Estimates, from a fitted model

For each compound: ML-estimated Debye temperature [K]; ML-estimated bulk modulus B [GPa]; ML-estimated shear modulus G [GPa]; ML-estimated thermal conductivity [W/(cm K)]; ML-estimated heat of formation [eV/atom]
K3V2H3O11.97F0.03: 289 25 12 0.013 -1.51
SiNiS: 516 130 77 0.08 -0.54
Zr3As: 269 120 59 0.033 -0.85
Cs0.6Rb0.4 (Im-3m, no. 229): 45.3 2.2 0.8 0.21 -0.06
BaNi2Sb2: 207 56 25 0.15 -0.61
Pt0.21Ru0.79: 455 300 160 0.66 0.00
Sr2Re3Si5: 321 130 69 0.061 -0.39
NdPt3C: 230 180 61 0.10 -0.66